Machine-learning estimates, not calculations

Q: What does estimated r2SCAN+rVV10 give for Tm (10-10)/hexagonal GaN (11-20) (remark: this method failed a lab check: work of separation)?
A: The work of separation is 3.19 J/m^2.

Q: What does estimated r2SCAN+rVV10 give for Na (110)/TaAs2 (20-1)?
A: The work of separation is 1.42 J/m^2.

Task: estimate the estimated r2SCAN+rVV10 result for Ni (110)/Li2ZrF6 (10-10) (remark: this method failed a lab check: work of separation).
Answer: work of separation 0.52 J/m^2

Task: estimate the estimated r2SCAN+rVV10 result for ZnIn2Se4 (001)/NaCl (110).
Answer: work of separation 0.54 J/m^2

Task: estimate the estimated r2SCAN+rVV10 result for the Al (001)/SrO (110) interface (remark: this method failed a lab check: a work of adhesion's change between two substrates).
Answer: work of separation 1.6 J/m^2

Task: estimate the estimated r2SCAN+rVV10 result for BiTi8O7 (010)/Ti2GaN (0001).
Answer: work of separation 3.32 J/m^2

Task: estimate the estimated r2SCAN+rVV10 result for Au (100)/BiOF (001) (remark: this method failed a lab check: work of separation).
Answer: work of separation 0.58 J/m^2

Q: What does estimated r2SCAN+rVV10 give for Pd3Sn (111)/SrMg2Sb2 (0001) (remark: this method failed a lab check: work of separation)?
A: The work of separation is 1.39 J/m^2.

Task: estimate the estimated r2SCAN+rVV10 result for NbSi2 (10-10)/Ti5Si4 (101).
Answer: work of separation 3.56 J/m^2

Task: estimate the estimated r2SCAN+rVV10 result for Yb (111)/CuAu3 (111).
Answer: work of separation 2.83 J/m^2

Task: estimate the estimated r2SCAN+rVV10 result for P63/mmc Os(0001) on Pm-3m HfIr3(111).
Answer: work of separation 6.55 J/m^2

Task: estimate the estimated r2SCAN+rVV10 result for ScGe2 (021)/AuSn (10-10).
Answer: work of separation 1.32 J/m^2

Task: estimate the estimated r2SCAN+rVV10 result for WTe2 (001)/Ho (0001).
Answer: work of separation 1.79 J/m^2

Q: What does estimated r2SCAN+rVV10 give for TbAs (100)/ThTe (110)?
A: The work of separation is 1.38 J/m^2.

Task: estimate the estimated r2SCAN+rVV10 result for Ir (111)/CdAs2 (100) (remark: this method failed a lab check: work of separation).
Answer: work of separation 2.2 J/m^2

Q: What does estimated r2SCAN+rVV10 give for Sn (100)/Cu2HgSiTe4 (103) (remark: this method failed a lab check: work of separation)?
A: The work of separation is 0.65 J/m^2.